Estimates, from a fitted model

For each compound: ML-estimated band gap [electron-volts]; ML-estimated Debye temperature Θ_D [K]; ML-estimated formation enthalpy [eV/atom]
Ca<sub>3</sub>MoO<sub>6</sub> (P2<sub>1</sub>/c): 2.87, 515, -2.93
Ba<sub>2</sub>MnAg<sub>1.86</sub>Se<sub>2</sub>O<sub>1.84</sub>Ti<sub>0.16</sub>: 1.21, 210, -1.71
RbAs2 (C2/m): 1.19, 159, -0.42
Be0.2Zn0.8O: 3.88, 490, -2.06
CeSeO (P4/nmm): 1.53, 294, -2.93
NaZnGaO<sub>3</sub>: 3.87, 407, -2.04
Eu<sub>2.75</sub>Sr<sub>0.25</sub>P<sub>2</sub>S<sub>8</sub>: 2.38, 247, -1.45
Bi1.73Sb0.27Te3: 0.16, 161, -0.15
MnTe<sub>2</sub>O<sub>6</sub>: 2.50, 339, -1.44
RbCd4B3O9: 2.83, 317, -2.01
ZnO<sub>0.13</sub>S<sub>0.87</sub>: 3.14, 340, -1.10
PbSe<sub>0.08</sub>S<sub>0.92</sub>: 0.46, 188, -0.49
Ba<sub>2</sub>Li<sub>8</sub>IrO<sub>8</sub>: 1.22, 441, -2.10
RbS<sub>2</sub>Co: 1.19, 244, -0.85
GeSiTe<sub>3</sub>: 0.81, 164, -0.16
GdV(PbO<sub>3</sub>)<sub>2</sub>: 2.81, 254, -2.34